Surrogate-model predictions

With estimated r2SCAN+rVV10, we obtain for the dimolybdenum carbide (101)–cobalt aluminide (110) interface (remark: this method has passed no lab check, and failed one on pairs that react) a work of separation of 3.74 J/m². Calculations on LaOS (110) on a strontium nitride iodide (0001) substrate with estimated r2SCAN+rVV10 yield a work of separation of 0.29 J/m². With estimated r2SCAN+rVV10, we obtain for Imma Zn2SnO4(001) [spinel (100)] on Fm-3m Xe(100) a work of separation of 0.22 J/m². Calculations on copper (100) on a manganese arsenide (10-10) substrate with estimated r2SCAN+rVV10 yield a work of separation of 1.98 J/m².